Estimates, from a fitted model

Columns: ML-estimated energy gap [eV]; ML-estimated highest Γ-point phonon frequency [meV]; ML-estimated Debye temperature [kelvins]; ML-estimated static dielectric constant
CuBi(SnTe$_3$)$_2$: 0.38 22.1 150 32
ClH$_4$IO$_4$: 4.1 363 220 6.9
K5.7Na0.3MgO4: 3.4 56.3 320 10
NaIn$_3$Ge$_2$W$_2$O$_{15}$: 3.8 120 380 16
Li3CeP2 (space group P-3m1): 1.1 50.3 430 24
Sm$_3$K$_3$Cd$_3$S$_2$Se$_7$: 2.5 31.6 200 12
GdP$_2$BiO$_8$: 5.1 136 390 15
PbF0.22Te0.33Se0.35S0.1: 0.54 17.6 160 160
Sb$_{0.8}$Bi$_{1.2}$O$_3$: 2.9 83.8 240 25
In2Al0.8Ga0.2As3 (space group I-4m2): 1.0 44.1 270 13
K$_3$Eu$_2$Ga$_3$Ge$_2$Se$_{11}$: 2.1 35.6 180 10
In$_2$GeHgSe$_6$: 1.7 35.5 180 15
CsSnSb: 0.57 20.5 150 15
RbSrAsS4: 2.9 55.4 200 9
EuGdTlS$_3$: 1.9 33.2 210 20
Br12Cs4InSb: 2.3 28.4 110 6.9
BaFBiS$_2$: 1.2 40.7 210 52
HfTeSe: 0.47 26.5 180 31
SnHg$_6$P$_{3.97}$Ge$_{0.03}$Cl$_6$ (space group P2$_1$3): 2.1 51.4 150 16
CsTb$_{0.25}$Pr$_{0.75}$ZnSe$_3$: 2.4 29.6 180 12
Li2Ga2GeTe6 (space group Fdd2): 1.1 42.9 180 12
Na9O3N: 2.1 52.9 410 9
CuIn$_{0.89}$Al$_{0.11}$Se$_2$: 1.1 37.5 230 12
ZrTeO: 1.2 67.1 250 23
Ge$_2$Sb$_2$Te$_2$S$_3$: 1.0 37.7 200 53
Al$_{0.9}$In$_{0.1}$N (space group P6$_3$mc): 4.9 99.4 820 10
Ge$_{0.1}$Te$_{0.06}$Pb$_{0.94}$Se$_{0.9}$: 0.25 9.58 170 250
Ga$_{25}$Sb$_{12}$P$_{12}$As: 1.4 44.3 330 14
CoSi$_2$(ON)$_2$ (space group C2/m): 3.4 142 660 7.6
Cu$_3$NbS$_{3.65}$Se$_{0.35}$ (space group P$\bar{4}$3m): 2.5 53.4 290 6.3
Nd$_3$AlFeSe$_7$: 1.2 40.3 230 17
Ag$_3$PrBi$_2$O$_6$: 2.3 73.9 220 18